Neural-network predictions for real and hypothetical materials (not simulated directly).

We ran ML-DFT (r2SCAN) on Ba6C3NO7F7 (Cc) and found that its frequency of the highest phonon mode is 1736 cm⁻¹.
We ran ML-DFT (r2SCAN) on SrTa2ZnO7 (P21/c) and found that its frequency of the highest phonon mode is 888 cm⁻¹.
When Sr12Sn4OS15 (I-43m) is calculated with ML-DFT (r2SCAN), the frequency of the highest phonon mode is 355 cm⁻¹.
We ran ML-DFT (r2SCAN) on Ca3LaIr8 (P6/mmm) and found that its frequency of the highest phonon mode is 243 cm⁻¹.
When isokite (CaMg(PO4)F) is calculated with ML-DFT (r2SCAN), the frequency of the highest phonon mode is 1116 cm⁻¹.
When Mg2Bi2Se5 (P-3m1) is calculated with ML-r2SCAN+rVV10, the frequency of the highest phonon mode is 283 cm⁻¹.
When Ba11Zn3Bi9Sb3 (Pm) is calculated with ML-DFT (r2SCAN), the frequency of the highest phonon mode is 164 cm⁻¹.
We ran ML-r2SCAN+U on Ca2HfMnMo2O10 (P1) and found that its frequency of the highest phonon mode is 801 cm⁻¹.
When NiPt2Te3 (C2/m) is calculated with ML-DFT (r2SCAN), the frequency of the highest phonon mode is 211 cm⁻¹.
When KErS2 (R-3m) is calculated with ML-r2SCAN+rVV10, the frequency of the highest phonon mode is 310 cm⁻¹.
We ran ML-DFT (r2SCAN) on CuMg23Mo7ReN32 (Cm) and found that its frequency of the highest phonon mode is 925 cm⁻¹.
When MgZn2TeSe2 (R3) is calculated with ML-r2SCAN+rVV10, the frequency of the highest phonon mode is 313 cm⁻¹.